Estimates from a network trained on simulations for materials that may not exist (not simulated directly):

We ran ML-DFT-r2SCAN on ZnSnN2 (P3m1) and found that its mean κ<sub>lat</sub> at 300 K with no phonon–isotope scattering (r2SCAN phonon BTE) is 7.3 W/(m·K).

We ran ML-r2SCAN+U on Mg and Mn on each other's sites in La2MgMnS6 (R-3) (charge: 0) and found that its defect formation energy E<sub>form</sub> of a closely spaced antisite pair is 0.80 eV.

We ran ML-DFT-r2SCAN on hexagonal SnCu<sub>16</sub>Ga<sub>8</sub>Mg (P-6m2) and found that its estimated band gap is 0.00 eV.

When tetragonal Ca<sub>6</sub>SiPdAu<sub>4</sub> (I4/mmm) is calculated with ML-DFT-r2SCAN, the bulk modulus B is 56 GPa.